Compound & Space group & Theory & Remark & Result \\
\hline
amorphous Ti69Hf18Lu13 oxide & - & ML-r²SCAN with HSE06's shift & a learned potential made the glass; this method failed a lab check & predicted Tauc gap energy E$_{T}$ 4.15 eV \\
ZrNiN$_{2}$(01-15) surface & R-3m & ML-DFT (r2SCAN) & - & E$_{vac}$ − E$_{VBM}$ 4.05 eV \\